CsSr5Pd8Zn4Ge7As5 (P4mm) | ML-r²SCAN | shear modulus 25 GPa